{"compound": "Cu5InP", "space_group": "P4/mmm", "method": "ML-r²SCAN", "average phonon frequency [1/cm]": 155}
{"compound": "AlCOs3", "space_group": "Pm-3m", "method": "ML-r²SCAN", "average phonon frequency [1/cm]": 272}
{"compound": "Rb6S9Se4Zr4", "space_group": "P4/nbm", "method": "ML-r2SCAN+rVV10", "average phonon frequency [1/cm]": 161}
{"compound": "NaCoPtO4", "space_group": "P4122", "method": "ML-r²SCAN", "average phonon frequency [1/cm]": 397}
{"compound": "Ba20Np7Mn7Se9S24", "space_group": "P-1", "method": "ML-r²SCAN", "average phonon frequency [1/cm]": 138}
{"compound": "BiCaO6VZn", "space_group": "P2_1", "method": "ML-r²SCAN", "average phonon frequency [1/cm]": 329}
{"compound": "Ge2H4N8O2Zn", "space_group": "C2/c", "method": "ML-r2SCAN+rVV10", "average phonon frequency [1/cm]": 813}
{"compound": "Co23Sc6", "space_group": "P6/mmm", "method": "ML-r²SCAN", "average phonon frequency [1/cm]": 189}
{"compound": "C5Ta4", "space_group": "I4/m", "method": "ML-r²SCAN", "average phonon frequency [1/cm]": 406}
{"compound": "Mg4O5Sn", "space_group": "Imm2", "method": "ML-r²SCAN", "average phonon frequency [1/cm]": 348}
{"compound": "Cu2Y", "space_group": "Fd-3m", "method": "ML-r²SCAN", "average phonon frequency [1/cm]": 133}
{"compound": "Al2MgSi6", "space_group": "Pm", "method": "ML-r²SCAN", "average phonon frequency [1/cm]": 288}
{"compound": "Zn3In8Si3P2", "space_group": "Pnma", "method": "ML-r2SCAN+rVV10", "average phonon frequency [1/cm]": 155}
{"compound": "CuO4Sc2", "space_group": "P2_12_12_1", "method": "ML-r2SCAN+U", "average phonon frequency [1/cm]": 355}
{"compound": "NdOsSn3", "space_group": "R3", "method": "ML-r²SCAN", "average phonon frequency [1/cm]": 114}
{"compound": "Cu2O12Pr3Tb3", "space_group": "P2_12_12_1", "method": "ML-r2SCAN+U", "average phonon frequency [1/cm]": 311}
{"compound": "Ba4CaO12Re2", "space_group": "R-3m", "method": "ML-r2SCAN+U", "average phonon frequency [1/cm]": 312}
{"compound": "Ca7F16Sc", "space_group": "Fm-3m", "method": "ML-r2SCAN+U", "average phonon frequency [1/cm]": 251}
{"compound": "AlNaSe5Zn3", "space_group": "P2_12_12_1", "method": "ML-r²SCAN", "average phonon frequency [1/cm]": 163}
{"compound": "BCu3GeO8Y3", "space_group": "Pc", "method": "ML-r²SCAN", "average phonon frequency [1/cm]": 356}
{"compound": "CaNp3O17P3Rb", "space_group": "P-1", "method": "ML-r²SCAN", "average phonon frequency [1/cm]": 415}
{"compound": "AsClPo", "space_group": "P6_3mc", "method": "ML-r2SCAN+rVV10", "average phonon frequency [1/cm]": 122}
{"compound": "CuFeLuO4", "space_group": "P4122", "method": "ML-r²SCAN", "average phonon frequency [1/cm]": 327}
{"compound": "CdO4Ru", "space_group": "I4_1/amd", "method": "ML-r²SCAN", "average phonon frequency [1/cm]": 326}
{"compound": "La3SnSi", "space_group": "I4/mcm", "method": "ML-r²SCAN", "average phonon frequency [1/cm]": 114}
{"compound": "As3Ni4P", "space_group": "Amm2", "method": "ML-r2SCAN+rVV10", "average phonon frequency [1/cm]": 196}
{"compound": "MgCdBe2S4", "space_group": "I-42m", "method": "ML-r²SCAN", "average phonon frequency [1/cm]": 293}
{"compound": "indium titanate", "space_group": "Pnma", "method": "ML-r²SCAN", "average phonon frequency [1/cm]": 350}
{"compound": "zinc orthosilicate", "space_group": "Cmmm", "method": "ML-r²SCAN", "average phonon frequency [1/cm]": 416}
{"compound": "AuCr2Cu4", "space_group": "I-4m2", "method": "ML-r2SCAN+rVV10", "average phonon frequency [1/cm]": 166}
{"compound": "Ag3Rh2H9", "space_group": "P63/mmc", "method": "ML-r²SCAN", "average phonon frequency [1/cm]": 753}
{"compound": "IrLaNdO6Rh", "space_group": "Cm", "method": "ML-r²SCAN", "average phonon frequency [1/cm]": 324}